Task: estimate the ML-r2SCAN+rVV10 result for C15H11ClO (No. 2).
Answer: electron DOS mass mde 6.2 m_0

Q: What does ML-r2SCAN+rVV10 give for MgAsO2Br (No. 11)?
A: The electron DOS mass mde is 1.70 m_0.